# Neural-network predictions for known or invented materials (not first-principles results)

According to ML-r²SCAN, an isolated In solute atom in Pd (palladium) in Fm3̄m has a heat of solution from its element of -2.00 eV. At the ML-r2SCAN+rVV10 level, I4/mmm Pt2Si(112) on R-3m NaInSe2(10-14) (remark: this method failed a lab check) shows a work of separation of 0.97 J/m². At the ML-r2SCAN+rVV10 with HSE06 band edges level, Fm-3m NaCl(100) on I4mm BaSrTi2O6(100) [perovskite (110)] shows a valence offset (film less substrate) of -0.98 eV. According to ML-r²SCAN, a-La₀.₄₁Si₀.₃₉Al₀.₁₄Sc₀.₀₆O₁.₇ (remark: a learned potential made the glass) has an estimated gap with tail states of 4.48 eV.